Estimates, from a fitted model

# ML-estimated elastic constant C11 [gigapascals]; ML-estimated bulk modulus [GPa]; ML-estimated highest optical phonon frequency [cm^-1]; ML-estimated thermal conductivity [W m⁻¹ K⁻¹]; ML-estimated Debye temperature [kelvin]
SrMn2S3: 94 56 310 2.1 316
Pt0.28S0.72: 149 58 420 21 273
Ba3Sc2Si3O12: 211 113 980 3.0 490
Sn10Se3: 72 46.1 140 12 177
FeEu2O4: 203 137 570 3.8 367
Pd0.39Rh0.61: 345 235 230 110 407